## tetragonal Al1 Cu1 Te4 Zn2 [I-42m], Si substituting for Al
an ML model of the study of a defect (r2SCAN, against HSE06's band edges) results
remark: further charges may be stable
ΔE_f of the defect at midgap under optimal growth conditions for its formation: 0.97 eV

## monoclinic Cu2 O4 Zn1 [Cc]
ML-r2SCAN+rVV10 results
predicted energy band gap: 0.34 eV

## amorphous Ga10Ge14Si76
ML-r2SCAN+D3 results
remark: a learned potential made the glass
predicted E_g excluding tail states: 1.71 eV

## InGa7P8 [F-43m], O on P's site
ML-r2SCAN with HSE06 band edges results
remark: further charges may be stable
(0/−1) thermodynamic transition level above the valence band edge: 1.43 eV

## a-Ge20Si23Ga14S43
an ML model of a learned potential results
ρ_mass: 3.03 g/cm^3

## tetragonal Ag1 In3 P2 Se2 [P-4m2], interchange of one Ag atom and one In atom, charge: 0
ML-r2SCAN+rVV10 results
site-exchange energy for two neighboring atoms: 0.83 eV

## β-TeO3, Al substituting for Te
ML-r2SCAN with HSE06 band edges results
remark: further charges may be stable
(+1/0) thermodynamic transition level above the valence band edge: 1.03 eV

## tetragonal Ca1 Na3 Sb3 Sn2 [P-42m], (101) facet, from the bulk band edges
ML-r2SCAN+rVV10 results
IP: 3.46 eV

## CrCoNi14 [Amm2], Ni and Cr on each other's sites, charge: 0
ML-DFT-r2SCAN results
site-exchange energy for two neighboring atoms: -0.23 eV

## tetragonal O2 Se1 Zn3 [P42/mnm]
ML-DFT-HSE06 results
predicted energy band gap: 1.76 eV

## orthorhombic Co1 Ni7 Rh1 Ti7 V16 [Cmmm], (151) facet
ML-DFT-r2SCAN results
γ_surf: 2.52 J m⁻²

## monoclinic K1 Li7 Pb1 S6 [Pm]
ML-DFT-r2SCAN results
CBM effective mass: 0.56 m₀

## rhombohedral RbTbSe2 (10-14) covered by orthorhombic SrSnO3 (001)
ML-r2SCAN+rVV10 with HSE06 band edges results
remark: 4f levels left out
ΔE_v (SrSnO3 relative to RbTbSe2): -2.55 eV

## monoclinic Hf2 Mg1 N4 Na2 [C2/c], neutral N monovacancy, N-rich
ML-DFT-r2SCAN results
E_form: 3.86 eV

## trigonal I1 Li1 [P-3m1], (12-32) facet, from the bulk band edges
ML-DFT-HSE06 results
IP: 6.86 eV

## cubic Ir [Fm-3m], S in dilute solid solution
ML-DFT-r2SCAN results
dissolution energy from the elemental solute: 2.83 eV